Estimated by a model fitted to DFT

Formula; Theory; Remark; Result
Ir(001) on B-ended W2B(001) (CuAl2 structure); surrogate r²SCAN+rVV10; this method has passed no lab check, and failed one on pairs that react; interface separation energy 5.27 J/m^2
V3Ge (100) [Pm-3n] with a Ru (0001) [P63/mmc] overlayer; surrogate r²SCAN+rVV10; -; work of separation per unit area 5.23 J/m^2
R-3m Ti8C5(01-12) on Fm-3m LuS(100); surrogate r²SCAN+rVV10; -; work of separation per unit area 1.55 J/m^2
YNiBi (110) [F-43m] with a NbGa3 (001) [I4/mmm] overlayer; surrogate r²SCAN+rVV10; this method failed a lab check: work of separation; work of separation per unit area 2.13 J/m^2
CuBS2 (101) [I-42d] with a HfZrO4 (001) [P21] [ferroelectric hafnia (100)] overlayer; surrogate r²SCAN+rVV10; -; work of separation per unit area 0.92 J/m^2
PrSF (001) [P4/nmm] with a Ti2O (01-11) [P-3m1] overlayer; surrogate r²SCAN+rVV10; this method failed a lab check: work of separation; work of separation per unit area 1.72 J/m^2
CsPbF3 (100) [Pm-3m] with an IrGe (001) [Pnma] overlayer; surrogate r²SCAN+rVV10; this method failed a lab check: work of separation; work of separation per unit area 0.7 J/m^2
GaAsO4 (0001) [P3121] with a Ru (0001) [P63/mmc] overlayer; surrogate r²SCAN+rVV10; this method failed a lab check: work of separation; work of separation per unit area 1.85 J/m^2
ZrSi2 (010) [Cmcm] with a LaZn5 (10-10) [P6/mmm] overlayer; surrogate r²SCAN+rVV10; -; work of separation per unit area 2.93 J/m^2
Sn (101) [I41/amd] with a NiAl (110) [Pm-3m] overlayer; surrogate r²SCAN+rVV10; -; work of separation per unit area 1.75 J/m^2
R-3m PdCoO2(0001) on R-3c GaF3(10-14); surrogate r²SCAN+rVV10; this method failed a lab check: work of separation; work of separation per unit area 1.58 J/m^2
Al4CO4 (110) [Cmc21] with a ZrNi3 (0001) [P63/mmc] overlayer; surrogate r²SCAN+rVV10; this method failed a lab check: work of separation; work of separation per unit area 1.64 J/m^2